Formula	Symmetry	Theory	Average interband dielectric loss factor ε″ over the 800–2500 nm band
AuSc4O3	P6_3/mmc, no. 194	ML-r2SCAN	32.8
NbMo3Ti2C2	P3m1, no. 156	ML-r2SCAN	43.4
PdAgGa3	I-4m2, no. 119	ML-r2SCAN	42.3
Hf6MgZn2Co6	C2/m, no. 12	ML-r2SCAN	38.6
V2NiAs3	C2/m	ML-r2SCAN	35.1
Pt3Ga2Si4	C2/m, no. 12	ML-r2SCAN	27.2
Ca2Al15Pd3O5	Cmcm, no. 63	ML-r2SCAN	28.6
Sr2Ag6P5	I4/mmm, no. 139	ML-r2SCAN	9.0